Estimates, from a fitted model

# ML-estimated thermal conductivity k [W/(cm K)]
Y₄O₃N₂ = 0.0389
TaO₄ = 0.0440
PtBiLi = 0.187
MoSNCl₇ = 0.0108
ZrBr2O6F2 = 0.0160
ZnSiSb₂ = 0.128
SrH₂O₂ = 0.081
Ge₀.₄₉Si₀.₅₁O₂ = 0.079
V3N = 0.220
PdBi₂BaO₅ = 0.0148
AgGa₂Y₃Ba₄Te₁₂ = 0.0056
CdNd2CoO5 = 0.0207
Cs4GeS4 = 0.0057
HfAsNi = 0.072
Ca₃As₂Cl₁₂ = 0.0092
Ti₂NdKO₆ = 0.0239